Surrogate-model predictions for materials that may not exist (not simulated directly):

Calculations on Li3Mg8Ga4AgS16 [R32] with ML-HSE06 yield an estimated band gap of 3.3 eV. Calculations on Rb16Mg7ZnO16 [I4/mmm] with ML-G0W0 with spin-orbit coupling yield an estimated band gap of 4.2 eV. With ML-HSEsol, we obtain for In32Ge16Te15S [P-4] an estimated band gap of 0.5 eV. Calculations on CsCr2OsO6 [P63/mcm] with ML-HSE06 yield an estimated band gap of 2.4 eV. Calculations on B2W2O9 [C2] with ML-DD-r2SCANH yield an estimated band gap of 4.3 eV. Calculations on Ba4CeP4 [C2/m] with ML-HSE06 yield an estimated band gap of 1.0 eV. With ML-DD-RSH-CAM with spin-orbit coupling, we obtain for SrSn(AsO4)2 [C2/m] an estimated band gap of 7.0 eV. Calculations on Ti2NbAl [P-31m] with ML-HSE06 yield an estimated band gap of 0.0 eV. With ML-HSE06, we obtain for Ba2Ca4Mn3Bi3O18 [C2/m] an estimated band gap of 1.5 eV. Calculations on Sr2PB10 [Pbam] with ML-HSEsol yield an estimated band gap of 0.4 eV. With ML-HSE06, we obtain for Cu2MgCr3Se8 [I4_1/amd] an estimated band gap of 0.0 eV. Calculations on In2SeSO [P2_1/c] with ML-HSE06 yield an estimated band gap of 1.8 eV.